Estimated by a model fitted to DFT

Compound & Functional & Remark & Work of separation [J m⁻²] \\
\hline
I4/mmm Y2BiO2(101) on P-6m2 TaN(10-10) & ML-estimated r²SCAN+rVV10 & - & 1.1 \\
R-3m Sb(0001) on P63/mmc CrSb(10-10) & ML-estimated r²SCAN+rVV10 & - & 0.7 \\
bismuth oxybromide (001) (P4/nmm)/RbLaS2 (10-14) (R-3m) stack & ML-estimated r²SCAN+rVV10 & - & 0.3 \\
P63/mmc CrSb(10-10) on P-3m1 CaMg2As2(10-11) & ML-estimated r²SCAN+rVV10 & this method failed a lab check: work of separation & 0.5 \\
strontium zirconate (101) (Pnma) covered by tungsten mononitride (10$\bar{1}$0) (P$\bar{6}$m2) & ML-estimated r²SCAN+rVV10 & this method failed a lab check: work of separation & 1.8 \\
Pm-3m PdCu3(100) on I4/mmm NbGa3(001) & ML-estimated r²SCAN+rVV10 & - & 4.1 \\
lithium antimonide (100) (Fm$\bar{3}$m) covered by cesium hydride (100) (Fm$\bar{3}$m) & ML-estimated r²SCAN+rVV10 & - & 0.8 \\
MnPd (110) (P4/mmm) covered by PtCoO$_2$ (0001) (R$\bar{3}$m) & ML-estimated r²SCAN+rVV10 & - & 5 \\
thallium chloride (110) (Pm$\bar{3}$m) covered by SrBi$_2$O$_4$ (100) (C2/m) & ML-estimated r²SCAN+rVV10 & - & 0.3 \\
barium hydride chloride (001) (P4/nmm) covered by lithium orthotantalate (001) (C2/c) & ML-estimated r²SCAN+rVV10 & - & 0.5 \\
palladium silicide (0001) (P$\bar{6}$2m) covered by cobalt distannide (100) (I4/mcm) & ML-estimated r²SCAN+rVV10 & - & 2.4 \\
ditantalum nitride (10$\bar{1}$0) (P$\bar{3}$1m) covered by protactinium (101) (I4/mmm) & ML-estimated r²SCAN+rVV10 & - & 4.6 \\